# Properties predicted by machine learning for known or invented materials (not first-principles results)

When ZrAl₃(101) grown on CaS(100) is calculated with ML-r2SCAN+rVV10 (remark: this method failed a lab check), the W_sep is 0.83 J/m^2.

We ran ML-r2SCAN+rVV10 on Ti₂C(100) grown on CaP(10-10) (remark: this method failed a lab check) and found that its W_sep is 2.00 J/m^2.

We ran ML-r2SCAN+rVV10 on TaSb₂(001) grown on SrTiO₃(100) (remark: this method failed a lab check) and found that its W_sep is 2.08 J/m^2.

We ran ML-r2SCAN+rVV10 on RuAl(110) grown on Lu₂O₃(110) (remark: this method failed a lab check) and found that its W_sep is 1.49 J/m^2.